Rough figures, taken from calculations and perturbed at random.

System: a defect pair of a Mg atom occupying a Sc lattice site and a Mg atom occupying a Sc lattice site (Mg_Sc–Mg_Sc) in cubic scandium oxide (Ia3̄); functional: approximate HSE06; metastable charge-state transition level (0/−) under the CBM: 4.03 eV.
Using approximate HSE06, we find that the metastable charge-state transition level (5+/4+) under the CBM for a defect pair of a W atom occupying an In lattice site and a N atom occupying an O lattice site (W_In–N_O) in IGZO (P2/m, an ordered alloy) (remark: N_O–W_In(+5) is lower with its parts further apart; the host may rearrange around N_O–W_In(+5); N_O–W_In(+5) may not be converged) is about 2.41 eV.
Using approximate HSE06, we find that the metastable donor ionization energy (+/0) for a defect pair of a S atom occupying a N lattice site and a S atom occupying a N lattice site (S_N–S_N) in c-boron nitride is 0.88 eV.
We report the approximate HSE06 metastable donor ionization energy (+/0) for a defect pair of interstitial H and interstitial H (Hᵢ–Hᵢ) in quartz-type germanium dioxide as about 2.45 eV.
This section concerns Sr on Hf's site in HfO2 (Pca21), whose metastable charge-state transition level (−/2−) under the CBM in approximate HSE06 is 5.6 eV.
Estimated metastable charge-state transition level (2−/3−) under the CBM for a defect pair of a native O interstitial and a native O interstitial (Oᵢ–Oᵢ) in monoclinic hafnium oxide (P2₁/c) (approximate HSE06): about 2.4 eV.
The short answer is that the approximate HSE06 metastable charge-state transition level (3+/2+) under the CBM for a vacant P site (Vac_P) in indium phosphide is about 1.0 eV.
For the metastable charge-state transition level (5+/4+) under the CBM of a defect pair of a N atom occupying an O lattice site and a Mg atom occupying a Ti lattice site (N_O–Mg_Ti) in anatase titanium dioxide (remark: Mg_Ti–N_O(+5) has rearranged away from the named sites; Mg_Ti–N_O(+5) may not be converged), approximate HSE06 yields about 0.13 eV.
This section concerns a defect pair of a vacant As site and a Si atom occupying an As lattice site (Vac_As–Si_As) in gallium arsenide, whose metastable charge-state transition level (0/−) under the CBM in approximate HSE06 is -0.02 eV.
In the case of a defect pair of interstitial Li and an Y atom occupying a Hf lattice site (Liᵢ–Y_Hf) in monoclinic hafnium oxide (P2₁/c), the metastable charge-state transition level (0/−) under the CBM from approximate HSE06 is about 0.28 eV.
The approximate HSE06 value of the metastable charge-state transition level (5+/4+) under the CBM for a defect pair of an Y atom occupying a Hf lattice site and a S atom occupying an O lattice site (Y_Hf–S_O) in monoclinic hafnium oxide (P2₁/c) (remark: the host may rearrange around S_O–Y_Hf(+5); S_O–Y_Hf(+5) may not be converged; a level of S_O–Y_Hf may be missing) is about 3.6 eV.
We report the approximate HSE06 metastable charge-state transition level (2+/+) under the CBM for a defect pair of a vacant O site and a Si atom occupying a Hf lattice site (Vac_O–Si_Hf) in HZO (Pc, an ordered alloy) as 1.23 eV.
The entry for a defect pair of a vacant O site and a Sn atom occupying a Zn lattice site (Vac_O–Sn_Zn) in zinc oxide (remark: Sn_Zn–v_O(+4) may not be converged) records the approximate HSE06 metastable charge-state transition level (4+/3+) under the CBM as about 2.4 eV.
What does approximate HSE06 give for the metastable donor ionization energy (+/0) of a defect pair of a vacant Cd site and an In atom occupying a Cd lattice site (Vac_Cd–In_Cd) in cadmium telluride? about 0.7 eV.
The entry for a defect pair of interstitial H and a N atom occupying an O lattice site (Hᵢ–N_O) in cubic scandium oxide (Ia3̄) records the approximate HSE06 metastable charge-state transition level (4+/3+) under the CBM as 4.82 eV.
